Machine-learning estimates, not calculations

1. SiC [F-43m], N migration by the vacancy mechanism, 3C, on Si's site, paired with a vacancy of Si, charge +2: ML-estimated HSE06 migration barrier 7.58 eV